Machine-learning estimates for real and hypothetical materials (not calculations).

* C20Ba14F4N4O2 (P-1): ML-r2SCAN with spin–orbit coupling VB spin splitting 0.00 meV
* NiFe2Zr6As5 (Pm, no. 6): ML-r2SCAN root mean square (RMS) electron velocity on the Fermi surface 2.06 ×10⁵ m/s
* CuSc2Te4 (P6322, no. 182): ML-r2SCAN+rVV10 cohesive energy including spin-orbit coupling 4.02 eV atom⁻¹
* FrCeS2O8 (P-3, no. 147): ML-r2SCAN+U magnetisation μ0M 0.059 T
* VO5As (P4/n, no. 85): ML-r2SCAN electron Fröhlich coupling constant 3.8
* Lu2C3N6 (P6/mmm, no. 191), substitutional boron on the carbon site (B_C): ML-r2SCAN, against HSE06's band edges deepest defect transition level, from the nearer of the VBM and CBM 1.23 eV
* CaN2AlSi (I-4m2, no. 119): ML-r2SCAN reflectivity at the dip 12.0 %
* SrMn(TiO4)2 (C2/m): ML-r2SCAN+U mh* (DOS) 3.79 mₑ
* Mo2TbCsO8 (Pccm, no. 49): ML-r2SCANh (remark: 4f levels left out) estimated Eg (with SOC) 4.89 eV
* VInNi2Cu2Al2 (P-4m2): ML-r2SCAN estimated Eg (with SOC) 0.00 eV
* Rh9Cu4Ta4Ca3 (Pnma, no. 62): ML-r2SCAN magnetic moment 0.000 μB/atom
* Ti2ZrSr3O9 (R-3, no. 148): ML-r2SCAN Young's modulus (Y) 247 GPa
* Co7Y4P6 (P-1, no. 2): ML-r2SCAN magnetic moment 0.018 μB/atom
* Bi2Ca3Sr6Sb4O21 (P21/m, no. 11): ML-r2SCAN crystallographic density Dx 6.04 g/cm3
* PbIn2Rh2LiLa3 (P-3m1, no. 164): ML-r2SCAN bulk modulus under hydrostatic loading 64 GPa
* Pt2B2O5 (P-1): ML-r2SCAN elastic stiffness constant C44 36.9 GPa